Moreover, Mn23C5.7N0.3 (Fm-3m) has an ML-estimated nanoindentation hardness of 736 HV.
Likewise, PrSCl possesses an ML-estimated elastic constant C44 of 37.0 GPa.